Output of a DFT surrogate for materials that may not exist (not simulated directly):

At the ML-r2SCAN level, MgSc7AlGa7Pt8 (Pmma, orthorhombic) shows a heat of formation of -1.1 eV atom⁻¹.

At the ML-r2SCAN level, InYF6 (Pn-3, cubic) shows a heat of formation of -3.6 eV atom⁻¹.